A fitted model's guesses

ML-hybrid DFT (HSE06) run on CaZn4Se5 in No. 160, Nd replacing Ca (remark: further charges may be stable; 4f levels left out) finished: donor ionization energy (0/+) = 0.0 eV
ML-r2SCAN with HSE06 band edges run on Mg3TeO6 in R-3, Al on Mg's site (remark: further charges may be stable) finished: donor ionization energy (0/+) = 0.6 eV
ML-DD-RSH-CAM run on BSeF in P21/m, F vacancy (remark: further charges may be stable) finished: donor ionization energy (0/+) = 2.8 eV
ML-hybrid DFT (HSE06) run on K3NaW2O8 in No. 15, W self-interstitial (remark: further charges may be stable) finished: donor ionization energy (0/+) = 2.1 eV
ML-r2SCAN with HSE06 band edges run on LiAsSe2 in Cc, F on Se's site (remark: further charges may be stable) finished: donor ionization energy (0/+) = 0.5 eV
ML-DD-RSH-CAM run on GeSeO in No. 14, H replacing Se (remark: further charges may be stable) finished: donor ionization energy (0/+) = 1.8 eV
ML-r2SCAN+rVV10 with HSE06 band edges run on In3AsSe3 in No. 8, F replacing Se (remark: further charges may be stable) finished: donor ionization energy (0/+) = 0.0 eV
ML-hybrid DFT (HSE06) run on RbNbWO6 in Imma, Cl on O's site (remark: further charges may be stable) finished: donor ionization energy (0/+) = 0.4 eV
ML-hybrid DFT (HSE06) run on La2GaN3 in No. 15, Si replacing Ga (remark: further charges may be stable) finished: donor ionization energy (0/+) = 0.0 eV
ML-hybrid DFT (HSE06) run on ZnGa2GeN4 in No. 121, Sm replacing Zn (remark: further charges may be stable; 4f levels left out) finished: donor ionization energy (0/+) = 0.0 eV
ML-r2SCAN with HSE06 band edges run on La2S3 in No. 12, Mg replacing La (remark: further charges may be stable) finished: donor ionization energy (0/+) = 2.1 eV
ML-r2SCAN with HSE06 band edges run on Sr3Ta2O8 in No. 15, O self-interstitial (remark: further charges may be stable) finished: donor ionization energy (0/+) = 4.6 eV